Machine-learning estimates, not calculations

hexagonal BN(0001) with a cubic CeO2(111) overlayer was studied in ML-estimated r²SCAN+rVV10, where its ideal work of separation (W_sep) equals 0.37 J/m2.
cubic K2O(110) with a tetragonal CoPt(101) overlayer was studied in ML-estimated r²SCAN+rVV10 (remark: this method failed a lab check: work of separation), where its ideal work of separation (W_sep) equals 0.88 J/m2.
Within ML-estimated r²SCAN+rVV10, P63/mmc Ti2InN(10-10) on R-3m Y2C(0001) is found to have an ideal work of separation (W_sep) of 1.52 J/m2.
Within ML-estimated r²SCAN+rVV10, orthorhombic SrSn(010) with a monoclinic TaAs2(20-1) overlayer is found to have an ideal work of separation (W_sep) of 1.38 J/m2.
Within ML-estimated r²SCAN+rVV10, cubic PbTe(100) with an orthorhombic WTe2(001) overlayer (remark: this method failed a lab check: work of separation) is found to have an ideal work of separation (W_sep) of 0.29 J/m2.
Im-3m Fe(110) on Cmcm V2B3(010) was studied in ML-estimated r²SCAN+rVV10, where its ideal work of separation (W_sep) equals 4.96 J/m2.
Within ML-estimated r²SCAN+rVV10, Pm-3m MgAg(100) on I-4m2 KGa3(112) (remark: this method failed a lab check: work of separation) is found to have an ideal work of separation (W_sep) of 1.43 J/m2.
Within ML-estimated r²SCAN+rVV10, cubic CsF(100) with a cubic Ir(110) overlayer (remark: this method failed a lab check: work of separation) is found to have an ideal work of separation (W_sep) of 0.7 J/m2.
hexagonal TaB2(10-11) with a hexagonal MoC(10-11) overlayer was studied in ML-estimated r²SCAN+rVV10, where its ideal work of separation (W_sep) equals 3.28 J/m2.
Within ML-estimated r²SCAN+rVV10, cubic InSb(100) with a tetragonal YSi2(001) overlayer (remark: this method failed a lab check: work of separation) is found to have an ideal work of separation (W_sep) of 1.44 J/m2.
Within ML-estimated r²SCAN+rVV10, rhombohedral NaLuS2(10-14) with an orthorhombic Pd3Te2(110) overlayer (remark: this method failed a lab check: work of separation) is found to have an ideal work of separation (W_sep) of 0.67 J/m2.
Within ML-estimated r²SCAN+rVV10, orthorhombic Ti2Se(100) with a cubic SmRh(110) overlayer is found to have an ideal work of separation (W_sep) of 2.88 J/m2.